Neural-network predictions (not calculations)

Within ML-HSE06 + spin-orbit coupling, In0.25Ga0.75As0.25P0.75/GaAs on GaP(001) (remark: this method failed a lab check) is found to have a valence band offset ΔEv (positive if lower in the second layer) of -0.38 eV.